Estimated by a model fitted to DFT

We ran ML-predicted r2SCAN+rVV10 on Pm-3m TmTl(110) on Im-3m W(100) and found that its work of interfacial separation is 3.49 J/m^2. When Pnma PdGe(101) on P4/nmm InBi(001) is calculated with ML-predicted r2SCAN+rVV10, the work of interfacial separation is 1 J/m^2. We ran ML-predicted r2SCAN+rVV10 on F-43m GaSb(110) on P63/mmc AgAlO2(10-10) and found that its work of interfacial separation is 0.81 J/m^2. When RbHoO2(10-14) with a V3Sb(110) overlayer is calculated with ML-predicted r2SCAN+rVV10 (remark: this method failed a lab check: work of separation), the work of interfacial separation is 1.95 J/m^2. We ran ML-predicted r2SCAN+rVV10 on Ag2SO4(001) with a hexagonal C(0001) overlayer (remark: this method failed a lab check: work of separation) and found that its work of interfacial separation is 0.37 J/m^2. We ran ML-predicted r2SCAN+rVV10 on AuSn(10-11) with a LaBi(100) overlayer and found that its work of interfacial separation is 1.25 J/m^2. When TcP3(100) with a K(110) overlayer is calculated with ML-predicted r2SCAN+rVV10 (remark: this method failed a lab check: work of separation), the work of interfacial separation is 1.07 J/m^2. We ran ML-predicted r2SCAN+rVV10 on Sr2PdO3(001) with a Rb2PbCl6(111) overlayer and found that its work of interfacial separation is 0.7 J/m^2. When La4Ti3O12(01-12) with a Si(110) overlayer is calculated with ML-predicted r2SCAN+rVV10, the work of interfacial separation is 1.3 J/m^2. We ran ML-predicted r2SCAN+rVV10 on GaP(100) with a GaAs(110) overlayer and found that its work of interfacial separation is 0.84 J/m^2. We ran ML-predicted r2SCAN+rVV10 on Cu(110) with a VH2(111) overlayer and found that its work of interfacial separation is 2.35 J/m^2. When TiIr3(100) with an α-W(100) overlayer is calculated with ML-predicted r2SCAN+rVV10, the work of interfacial separation is 6.36 J/m^2.